Calculated results with some random noise added

Crystal	Space group	System	Method	Result
monoclinic HfO2	-	tungsten-yttrium pair (WHf–YHf)	approximate HSE06 hybrid DFT	transition level below conduction band (0/-1) 2.24 eV
wurtzite GaN	P63mc	C on N's site next to P on N's site	approximate HSE06 hybrid DFT	transition level below conduction band (+3/+1) 3.02 eV